Estimated by a model fitted to DFT

Compound; Theory; Remark; Result
AgBr (100) (Fm3̄m) covered by TiN (100) (Fm3̄m); ML-estimated r2SCAN+rVV10; this method failed a lab check: work of separation; separation work 0.83 J/m^2
Mg(0001) on PbWO4(001) (scheelite structure); ML-estimated r2SCAN+rVV10; this method failed a lab check: a work of adhesion's change between two substrates; ideal work of separation (W_sep) 0.77 J/m^2
Cu (100) (Fm3̄m) covered by FeAl₆ (001) (Cmcm); ML-estimated r2SCAN+rVV10; -; separation work 2.96 J/m^2
CaHBr (001) (P4/nmm) covered by HfGe₂ (010) (Cmcm); ML-estimated r2SCAN+rVV10; this method failed a lab check: work of separation; separation work 0.55 J/m^2
Fe (110) (Im3̄m) covered by CoSn₂ (110) (I4/mcm); ML-estimated r2SCAN+rVV10; -; separation work 2.87 J/m^2
Pnma SrY2O4(100) on R-3m NaLuS2(0001); ML-estimated r2SCAN+rVV10; -; separation work 0.85 J/m^2
NbP (001) (I4₁md) covered by NbGa₃ (001) (I4/mmm); ML-estimated r2SCAN+rVV10; -; separation work 3.88 J/m^2
Sr₂TiO₄ (001) (I4/mmm) covered by Sr₂Ge (001) (Pnma); ML-estimated r2SCAN+rVV10; -; separation work 0.66 J/m^2
Ni₃Si (100) (Pm3̄m) covered by Mo₂C (111) (Pbcn); ML-estimated r2SCAN+rVV10; -; separation work 4.72 J/m^2
Al₅C₃N (0001) (P6₃/mmc) covered by Ba₃As₂O₈ (0001) (R3̄m); ML-estimated r2SCAN+rVV10; -; separation work 0.55 J/m^2
PdTe₂ (0001) (P3̄m1) covered by Pt₂Ge₃ (001) (Pnma); ML-estimated r2SCAN+rVV10; -; separation work 1.05 J/m^2
NbIr (101) (P4/mmm) covered by LaBi (100) (Fm3̄m); ML-estimated r2SCAN+rVV10; -; separation work 2.23 J/m^2
GaF₃ (011̄2) (R3̄c) covered by Sr₃BiN (110) (Pm3̄m); ML-estimated r2SCAN+rVV10; -; separation work 1.08 J/m^2
Hf₃Al₃C₅ (0001) (P6₃/mmc) covered by Ir₂Si (100) (Pnma); ML-estimated r2SCAN+rVV10; -; separation work 4.5 J/m^2
Ti₂O (011̄1) (P3̄m1) covered by NbIr (100) (P4/mmm); ML-estimated r2SCAN+rVV10; -; separation work 4.29 J/m^2
Au (111) deposited on KCl (110) (rock salt type); ML-estimated r2SCAN+rVV10; this method failed a lab check: a work of adhesion's change between two substrates; ideal work of separation (W_sep) 0.44 J/m^2
Sr₂NI (0001) (R3̄m) covered by Li (110) (Im3̄m); ML-estimated r2SCAN+rVV10; this method failed a lab check: work of separation; separation work 0.42 J/m^2
Ti₃Se₄ (101̄0) (P6₃/m) covered by Pt (111) (Fm3̄m); ML-estimated r2SCAN+rVV10; -; separation work 2.43 J/m^2
Pm-3m TiTc(100) on R-3m RbHoS2(10-11); ML-estimated r2SCAN+rVV10; this method failed a lab check: work of separation; separation work 1.43 J/m^2
Fd-3m LuIr2(111) on I41/amd NbBO4(110); ML-estimated r2SCAN+rVV10; this method failed a lab check: work of separation; separation work 2.87 J/m^2
Nb (111) (Im3̄m) covered by Be (101̄1) (P6₃/mmc); ML-estimated r2SCAN+rVV10; -; separation work 3.96 J/m^2
LaOCl (001) (P4/nmm) covered by La₂BiO₂ (101) (I4/mmm); ML-estimated r2SCAN+rVV10; this method failed a lab check: work of separation; separation work 0.45 J/m^2
P-6m2 MoP(10-11) on F-43m NbRuSb(110); ML-estimated r2SCAN+rVV10; this method failed a lab check: work of separation; separation work 3.25 J/m^2
MgB₉N (101̄1) (R3̄m) covered by Ag₂O₃ (010) (Fdd2); ML-estimated r2SCAN+rVV10; -; separation work 6.74 J/m^2
GaAs (111)A (F4̄3m) covered by Hf₅Al₃N (0001) (P6₃/mcm); ML-estimated r2SCAN+rVV10; this method failed a lab check: work of separation; separation work 2.93 J/m^2
BaTiO₃ (100) (Amm2) covered by SrHfO₃ (101) (Pnma); ML-estimated r2SCAN+rVV10; -; separation work 3.09 J/m^2
VTc (111) (Pm3̄m) covered by ScGe₂ (021) (Cmcm); ML-estimated r2SCAN+rVV10; -; separation work 4.11 J/m^2
R32 Ni3S2(01-12) on P63mc ZnO(11-20); ML-estimated r2SCAN+rVV10; this method failed a lab check: work of separation; separation work 1.47 J/m^2
Immm K2PtS2(001) on P63/mmc MoTe2(0001); ML-estimated r2SCAN+rVV10; -; separation work 0.29 J/m^2
P-62m TaN(10-11) on P21/m TiS3(101); ML-estimated r2SCAN+rVV10; this method failed a lab check: work of separation; separation work 1.14 J/m^2
CuAu (101) deposited on Ta-terminated Ta₂AlC (0001) (211 MAX type); ML-estimated r2SCAN+rVV10; this method has passed no lab check, and failed one on pairs that react; ideal work of separation (W_sep) 3.93 J/m^2
Y₂Si₂O₇ (010) (C2/m) covered by AlSb (110) (F4̄3m); ML-estimated r2SCAN+rVV10; -; separation work 0.43 J/m^2